Estimates for ideal, clean interfaces

P63/mmc Mg(0001) on I4/mmm WSi2(001)
functional: ML-r2SCAN+rVV10
ideal work of separation (W_sep): 2.14 J/m²

CaPdF6 (01-12) on a trigonal Si3N4 (10-10) substrate
functional: ML-r2SCAN+rVV10
ideal work of separation (W_sep): 2.14 J/m²

Ir2P (111) on a cubic ZnS (111)A substrate
functional: ML-r2SCAN+rVV10
remark: this method failed a lab check: work of separation
ideal work of separation (W_sep): 1.59 J/m²

Sc (0001)/MnP-structured PdSi (111)
functional: ML-r2SCAN+rVV10
remark: this method has passed no lab check, and failed one on pairs that react
separation work: 3.58 J/m²